Calculated results with some random noise added

approximate hybrid DFT (HSE06) gives the Ge-Si pair (Ge_Si–Si_i) in diamond cubic Si an association energy for neutral pair from neutral constituents (positive means attraction) of 0.01 eV.
approximate hybrid DFT (HSE06) gives the Sr-Zr pair (Sr_Hf–Zr_Hf) in HfO2 in Pca21, no. 29 an association energy for Fermi level at the conduction band minimum (positive means attraction) of 0.03 eV.
approximate hybrid DFT (HSE06) predicts that B on C's site next to interstitial C in 4H-SiC in P63mc has an association energy for B_C^1- + C_i^0 -> (B_C-C_i)^1- (positive means attraction) of 0.61 eV.
approximate hybrid DFT (HSE06) gives Al on Si's site next to B on Si's site in α-quartz SiO2 in P3221 an association energy for Fermi level at the conduction band minimum (positive means attraction) of -1.05 eV.